crystal; space group; functional; hole effective mass [m_e]
rhombohedral ZnIn2Te2S2; R-3m; ML-DFT-r2SCAN; 1.00